Machine-learning estimates, not calculations

## fcc Al(100) on top of orthorhombic SiSe₂(110)
surrogate r2SCAN+rVV10 results
remark: this method failed a lab check: work of separation
work of separation (WoS): 0.26 J m-2

## monoclinic MoO₂(100) on top of antifluorite Rh₂P(110)
surrogate r2SCAN+rVV10 results
work of separation (WoS): 1.48 J m-2

## tetragonal ZnF₂(100) on top of orthorhombic BaB₂Se₆(001)
surrogate r2SCAN+rVV10 results
work of separation (WoS): 0.41 J m-2

## fcc Pb(111) on top of hexagonal Pm(0001)
surrogate r2SCAN+rVV10 results
work of separation (WoS): 1.81 J m-2

## perovskite Ti₃AlC(100) on top of tetragonal ZnGeAs₂(110)
surrogate r2SCAN+rVV10 results
remark: this method failed a lab check: work of separation
work of separation (WoS): 2.22 J m-2

## cubic LaNi₂(100) on top of orthorhombic SrCO₃(101)
surrogate r2SCAN+rVV10 results
remark: this method failed a lab check: work of separation
work of separation (WoS): 1.15 J m-2

## cubic Mo₃Si(110) on top of bcc Na(100)
surrogate r2SCAN+rVV10 results
work of separation (WoS): 1.59 J m-2

## cubic LaRh₂(100) on top of cubic AlP(110)
surrogate r2SCAN+rVV10 results
remark: this method failed a lab check: work of separation
work of separation (WoS): 2.2 J m-2

## rock-salt TbTe(100) on top of hexagonal Pm(0001)
surrogate r2SCAN+rVV10 results
work of separation (WoS): 1.54 J m-2

## β-ZrMo₂O₈(20-1) on top of hexagonal BN(0001)
surrogate r2SCAN+rVV10 results
work of separation (WoS): 0.26 J m-2

## B2 YAg(110) on top of cubic LiBr(100)
surrogate r2SCAN+rVV10 results
remark: this method failed a lab check: work of separation
work of separation (WoS): 0.45 J m-2

## rhombohedral RbSmO₂(10-14) on top of orthorhombic Ba₂ZnBi₂(110)
surrogate r2SCAN+rVV10 results
work of separation (WoS): 0.56 J m-2

## hexagonal Ti(10-11) on top of tetragonal ScPO₄(110)
surrogate r2SCAN+rVV10 results
remark: this method failed a lab check: work of separation
work of separation (WoS): 1.77 J m-2

## bcc V(110) on top of rhombohedral Pd₂₀Te₇(11-20)
surrogate r2SCAN+rVV10 results
work of separation (WoS): 4.09 J m-2

## cubic FeCo(110) on top of rhombohedral Ti₅Al₂C₃(0001)
surrogate r2SCAN+rVV10 results
work of separation (WoS): 4.94 J m-2

## orthorhombic CoAsS(010) on top of tetragonal SnF₄(001)
surrogate r2SCAN+rVV10 results
work of separation (WoS): 0.64 J m-2

## cubic YbHg(100) on top of tetragonal NbP(103)
surrogate r2SCAN+rVV10 results
work of separation (WoS): 2.59 J m-2

## Y(0001) on SrSnO3(001) (orthorhombic perovskite structure)
surrogate r2SCAN+rVV10 results
remark: this method failed a lab check: a work of adhesion's change between two substrates
interfacial cleavage energy: 4.36 J m-2

## cubic LuMg(111) on top of bcc Nb(110)
surrogate r2SCAN+rVV10 results
work of separation (WoS): 2.67 J m-2

## rhombohedral ZnPtF₆(01-12) on top of tetragonal MgF₂(110)
surrogate r2SCAN+rVV10 results
work of separation (WoS): 0.43 J m-2

## fcc Au(111) on top of orthorhombic RuP₂(010)
surrogate r2SCAN+rVV10 results
remark: this method failed a lab check: work of separation
work of separation (WoS): 2.1 J m-2

## tetragonal LaOBr(001) on top of orthorhombic SrHfO₃(010)
surrogate r2SCAN+rVV10 results
work of separation (WoS): 0.52 J m-2

## P63/mmc TlInS2(0001) on Pmn21 Ag3AsS4(010)
surrogate r2SCAN+rVV10 results
work of separation (WoS): 0.36 J m-2

## orthorhombic YGe(001) on top of CsCl-type HoHg(111)
surrogate r2SCAN+rVV10 results
work of separation (WoS): 1.94 J m-2

## tetragonal AlGaAs₂(100) [zincblende (110)] on top of trigonal CaMg₂Sb₂(0001)
surrogate r2SCAN+rVV10 results
work of separation (WoS): 0.84 J m-2

## orthorhombic NiGe(001) on top of α-GaGeTe(0001)
surrogate r2SCAN+rVV10 results
remark: this method failed a lab check: work of separation
work of separation (WoS): 0.42 J m-2

## orthorhombic RuGa₂(111) on top of trigonal ThCu₂P₂(10-11)
surrogate r2SCAN+rVV10 results
work of separation (WoS): 1.55 J m-2

## Im-3m Cr(100) on P63/mmc BaAgP(10-12)
surrogate r2SCAN+rVV10 results
remark: this method failed a lab check: work of separation
work of separation (WoS): 1.55 J m-2

## tetragonal Ta₂Si(101) on top of fcc Al(111)
surrogate r2SCAN+rVV10 results
work of separation (WoS): 3.53 J m-2

## P213 CoSi(110) on P63/mmc Tm(0001)
surrogate r2SCAN+rVV10 results
work of separation (WoS): 3.85 J m-2

## L12 CuAu₃(100) on top of tetragonal HgCdTe₂(001) [zincblende (100)]
surrogate r2SCAN+rVV10 results
remark: this method failed a lab check: work of separation
work of separation (WoS): 1.03 J m-2

## I4/mmm MoSi2(001) on I4/mcm Fe2B(001)
surrogate r2SCAN+rVV10 results
work of separation (WoS): 4.61 J m-2